Machine-learning estimates, not calculations

formula, method, remark, result
BaCO3(001)/BaPbO3(110), estimated r²SCAN+rVV10, -, work of interfacial separation 0.83 J m-2
Cs2HgO2(001)/CuFeO2(01-12), estimated r²SCAN+rVV10, -, work of interfacial separation 0.37 J m-2
MoP(0001)/LiI(110), estimated r²SCAN+rVV10, this method failed a lab check: work of separation, work of interfacial separation 0.99 J m-2
I41/amd ScPO4(100) on Fm-3m K2Te(111), estimated r²SCAN+rVV10, -, work of interfacial separation 0.28 J m-2
Tc(10-11)/TbMg(110), estimated r²SCAN+rVV10, -, work of interfacial separation 3.37 J m-2
P6/mmm AlB2(10-12) on Pm-3m AuZn(110), estimated r²SCAN+rVV10, -, work of interfacial separation 2.03 J m-2
IrSi(011)/RuO2(101), estimated r²SCAN+rVV10, -, work of interfacial separation 2.19 J m-2
Pm-3m FeCo(110) on Cmcm ZrSi2(010), estimated r²SCAN+rVV10, -, work of interfacial separation 4.65 J m-2
BaCl2(001)/Si2N2O(110), estimated r²SCAN+rVV10, -, work of interfacial separation 0.72 J m-2
RhSi(110)/PtAl(100), estimated r²SCAN+rVV10, -, work of interfacial separation 2.71 J m-2
I4/mcm Co2B(110) on Pm-3m RuAl(110), estimated r²SCAN+rVV10, -, work of interfacial separation 4.37 J m-2
Ni3Si(111)/ε-GaSe(0001), estimated r²SCAN+rVV10, this method failed a lab check: work of separation, work of interfacial separation 0.75 J m-2
Im-3m V(111) on P63/mmc YSF(0001), estimated r²SCAN+rVV10, this method failed a lab check: work of separation, work of interfacial separation 1.79 J m-2
Zn(0001)/TiSi2(001) (C54 structure) stack, estimated r²SCAN+rVV10, "this method has passed no lab check, and failed one on pairs that react", work of separation (WoS) 1.88 J m-2
CoSn(10-10)/ZnGeAs2(110), estimated r²SCAN+rVV10, this method failed a lab check: work of separation, work of interfacial separation 1.71 J m-2
Rb2HgO2(101)/tetragonal HfO2(101), estimated r²SCAN+rVV10, -, work of interfacial separation 0.3 J m-2
SrO(100)/NaLuS2(10-14), estimated r²SCAN+rVV10, -, work of interfacial separation 0.61 J m-2
δ-NbN(100)/LaMg(110), estimated r²SCAN+rVV10, -, work of interfacial separation 2.05 J m-2
Y2SiO5(11-1)/Te2O5(100), estimated r²SCAN+rVV10, -, work of interfacial separation 1.48 J m-2
P4/mmm FeNi(001) on P6/mmm YSi2(11-20), estimated r²SCAN+rVV10, -, work of interfacial separation 2.91 J m-2
CaMg2N2(10-11)/monoclinic HfO2(10-1), estimated r²SCAN+rVV10, -, work of interfacial separation 1.68 J m-2
P-3m1 TiTe2(0001) on F-43m GaN(100), estimated r²SCAN+rVV10, this method failed a lab check: work of separation, work of interfacial separation 0.65 J m-2
FeGa3(111)/RbLaS2(0001), estimated r²SCAN+rVV10, -, work of interfacial separation 0.35 J m-2
Cu(110)/trigonal SiO2(10-11), estimated r²SCAN+rVV10, this method failed a lab check: work of separation, work of interfacial separation 1.93 J m-2
trigonal GeO2(01-11)/RuAl2(111), estimated r²SCAN+rVV10, -, work of interfacial separation 2.89 J m-2
Al3Sc(111)/HfN(001) (rock salt type) stack, estimated r²SCAN+rVV10, "this method has passed no lab check, and failed one on pairs that react", work of separation (WoS) 2.09 J m-2
La(001)/Si3N4(10−10) (β-silicon nitride structure) stack, estimated r²SCAN+rVV10, this method failed its lab check, work of separation (WoS) 2.24 J m-2
Nb3Te(100)/GeAsSe(001), estimated r²SCAN+rVV10, this method failed a lab check: work of separation, work of interfacial separation 2.35 J m-2
Pt(110)/hexagonal CdSe(11-20), estimated r²SCAN+rVV10, this method failed a lab check: work of separation, work of interfacial separation 1.92 J m-2
trigonal La2O3(01-11)/BiAlO3(11-20), estimated r²SCAN+rVV10, -, work of interfacial separation 1.34 J m-2
HfW2(100)/IrGe(011), estimated r²SCAN+rVV10, -, work of interfacial separation 4.66 J m-2
P42/n Nb3Si(100) on P63/mmc Ru(10-11), estimated r²SCAN+rVV10, -, work of interfacial separation 5.11 J m-2